| Crystal | Space group | Case | Theory | Remark | Result |
|---|---|---|---|---|---|
| C12H24N3O12Sm | R3, no. 146 | - | ML-r2SCAN+rVV10 | - | hole effective mass 12.0 m₀ |
| V4Pd | I4/m | (310) surface | ML-DFT (r2SCAN) | - | surface formation energy 2.54 J/m2 |
| Pt(001) bonded to anti-rutile-type Ti2N(110) | - | - | ML-r2SCAN+rVV10 | this method failed a lab check | interfacial work of separation 4.96 J/m2 |
| CaGaB2Mo | Amm2, no. 38 | - | ML-DFT (r2SCAN) | - | plasma frequency ωp 3.52 eV |
| film of SnN0.36O1.45 on WSe2 monolayer | - | - | ML-r2SCAN with hybrid band edges | a learned potential made the glass; this method failed a lab check | electron tunneling barrier -1.19 eV |
| orthorhombic Ru5Si3(010) on top of orthorhombic Ba2ZnBi2(010) | - | - | ML-r2SCAN+rVV10 | this method failed a lab check | interfacial work of separation 1.65 J/m2 |
| Sc3HfZr4 | Pmm2, no. 25 | - | ML-DFT (r2SCAN) | - | formation energy per atom 0.04 eV/atom |
| ScNiAl2 | Cmcm, no. 63 | Al_Ni–Ni_Al double antisite, charge: 0 | ML-DFT (r2SCAN) | - | formation energy of a pair of neighbouring anti-site defects 1.77 eV |
| RaAu2O4 | I41/a, no. 88 | Ra-on-Au antisite defect (Ra_{Au}) | ML-r2SCAN with HSE06 band edges | further charges may be stable | acceptor ionization energy (-1/0) 1.20 eV |
| Tm2Te4O11 | C2/c, no. 15 | (10-2) face, from the bulk band edges | ML-hybrid DFT (HSE06) | 4f levels left out | VBM depth below vacuum 6.70 eV |
| amorphous Sb21Se63Te16 | - | - | ML-r2SCAN+D3 | a learned potential made the glass | estimated band gap excluding tail states 0.99 eV |
| Cs2Ba2ZrGe2O23 | C2/c, no. 15 | - | ML-DFT (r2SCAN) | - | estimated energy band gap 1.93 eV |
| CaCo2Sb2O9 | I4/mmm, no. 139 | - | ML-hybrid DFT (HSE06) | - | estimated energy band gap 2.81 eV |
| bilayer CaMgAs2Se6 | - | - | ML-r2SCAN+rVV10 | this method failed a lab check | work of adhesion 0.245 J/m2 |
| junction between CaSn0.25Zr0.75O3 and NaTaO3, coherently strained to (001)-oriented KTaO3 | - | - | an ML model of a dielectric-dependent hybrid + SOC | this method failed a lab check | valence band step from the second layer to the first layer -0.40 eV |
| NiGeS3 | C2/m | - | ML-r2SCAN+rVV10 | without LO-TO splitting | highest-frequency Γ mode without LO–TO splitting 435 cm-1 |